Learned estimates of DFT results for known or invented materials (not calculations):

ML-r²SCAN+rVV10 run on La4AsON2 [P2/m, monoclinic] finished: wavelength (dip in reflectance) = 602 nm
ML-r2SCAN run on TiSr7Ge2C2 [Pm, monoclinic] finished: wavelength (dip in reflectance) = 490 nm